Machine-learning estimates, not calculations

According to ML-HSE, a complex of a substitutional vanadium atom and a substitutional Be atom in silicon-I has a binding energy for Fermi energy at the conduction band edge (positive if bound) of 0.58 eV.
According to ML-HSE06, a nearest-neighbor pair of Mo in place of one Hf atom and C substituting for Hf in polar orthorhombic HfO2 (remark: shallow levels aren't counted) has a charge transition level (-6/-8) below the conduction band minimum of 0.34 eV.
According to ML-estimated HSE06, substitutional Li on the Ga sublattice paired with Sr replacing a Ga atom in wurtzite GaN (P63mc) (remark: shallow levels aren't counted) has a transition level for 0/-2 relative to the VBM of 1.38 eV.
According to ML-estimated HSE06, the C_O-Ta_Sc complex in cubic Sc2O3 (remark: shallow levels aren't counted) has a transition level for 0/-1 relative to the VBM of 5.42 eV.
At the ML-HSE06 level, the nearest-neighbour pair of Sn substituting for Al and one O atom in an interstitial position in α-Al2O3 (R-3c) shows a binding energy (positive if they attract) (Sn_Al(+1) + O_i(0) → Sn_Al–O_i(+1)) of -0.01 eV.
At the ML-predicted HSE06 level, the Zr_Ge-Zr_Ge complex in rutile GeO2 shows a binding energy (positive if they attract) (Fermi level at the conduction band's bottom) of 0.1 eV.
According to estimated HSE06, B on Si's site next to Sb on Si's site in β-Si3N4 (remark: shallow levels aren't counted) has a position of the 0/-2 level above the VBM of 4.02 eV.
According to ML-predicted HSE06, the Sc_Zr-Cr_i pair in monoclinic ZrO2 (P21/c) has a binding energy (positive if they attract) (Sc_Zr(0) + Cr_i(+3) → Sc_Zr–Cr_i(+3)) of 0.66 eV.
According to estimated HSE06, C substituting for O as a nearest neighbour of one As atom in place of a host Ga atom in monoclinic Ga2O3 has a binding energy for As_Ga(+1) + C_O(0) → As_Ga–C_O(+1) of 1.56 eV.
According to ML-HSE06, a complex of In in place of one C atom and a Sc atom occupying a Si site in 4H-SiC (remark: shallow levels aren't counted) has a position of the +3/+2 level above the VBM of 0.22 eV.
At the ML-HSE06 level, a Mg_Al substitution next to an extra, interstitial O atom in wurtzite AlN (P63mc) shows a binding energy (attraction positive) for Mg_Al(0) + O_i(0) → Mg_Al–O_i(0) of 0.99 eV.
According to ML-estimated hybrid DFT (HSE06), a complex of vanadium at an interstitial site and substitutional B on the W site in 2H-tungsten(IV) sulfide (P6₃/mmc) has an E_b (neutral pair from neutral constituents, positive if bound) of 4.03 eV.
According to ML-HSE06, Cl occupying one Ge site and P at a site normally held by Ge side by side in germanium has a pair binding energy (Cl_Ge(0) + P_Ge(+1) → Cl_Ge–P_Ge(+1)) of 1.03 eV.
According to surrogate HSE06, Si at a site normally held by Hf and B at a site normally held by Zr side by side in HfZrO4 (Pc) (an ordered alloy) (remark: shallow levels aren't counted) has a (0/-1) level measured from the valence band maximum of 1.23 eV.
According to estimated HSE06, the F_O-Na_i complex in low quartz (SiO2) (remark: shallow levels aren't counted) has a 0/-2 charge-state transition energy above the VBM of 7.59 eV.
According to ML-HSE06, the nearest-neighbour configuration of an extra Cr atom between lattice sites and the Ge monovacancy in zinc-blende SiGe (F-43m) (an ordered alloy) has a E_B (neutral) of 2.83 eV.
At the ML-HSE06 level, the Al_Mg-Te_O pair in MgO (Fm-3m) (remark: shallow levels aren't counted) shows a distance of the +1/-1 level below the conduction band of 0.06 eV.
At the surrogate HSE06 level, the Cu_Mo-Cr_i complex in molybdenite (MoS2) (P63/mmc) shows an energy released by the reaction Cu_Mo(-2) + Cr_i(+1) → Cu_Mo–Cr_i(-1) of 2.62 eV.
According to ML-predicted HSE06, a single Li atom replacing Ga paired with the O-on-As substitution at nearest-neighbour distance in zinc-blende GaAs has a binding energy (positive if they attract) (between neutral defects) of 2.47 eV.
At the ML-predicted HSE06 level, a nearest-neighbor pair of indium replacing a tin atom and indium at a tin site in tetragonal rutile SnO2 (remark: shallow levels aren't counted) shows a CBM-referenced depth of ε(+1/0) of 2.71 eV.
At the surrogate HSE06 level, one Hf atom in place of a host B atom and the Ca_B substitutional defect side by side in h-BN shows a binding energy (positive if they attract) (Ca_B(+1) + Hf_B(+1) → Ca_B–Hf_B(+2)) of 0.67 eV.
At the ML-estimated HSE06 level, Sr_Ga bound to a nearest-neighbour Ga vacancy, q = -2 in GaSb (zinc-blende) shows a diffusion barrier of 2.1 eV.
According to ML-estimated HSE06, Al substituting for In with Y occupying one In site as its nearest neighbour in InGaZnO4 (P2/m) (an ordered alloy) (remark: shallow levels aren't counted) has a transition level above valence band (+1/0) of 0.17 eV.